{"formula": "CaO6PbZr2", "sg": "Amm2", "xc": "ML-r2SCAN meta-GGA", "E-modulus [GPa]": 172}
{"formula": "Al3MnZr2", "sg": "R-3m", "xc": "ML-r2SCAN meta-GGA", "E-modulus [GPa]": 217}
{"formula": "Al10Cu9Ga5Y6", "sg": "Cm", "xc": "ML-r2SCAN meta-GGA", "E-modulus [GPa]": 152}
{"formula": "InMoU2", "sg": "Fm-3m", "xc": "ML-r2SCAN+rVV10", "E-modulus [GPa]": 111}